* Tl₃Rb₂XeI₅Br₂ [I-4m2]: ML-r2SCAN+rVV10 average electron effective mass 0.57 m_0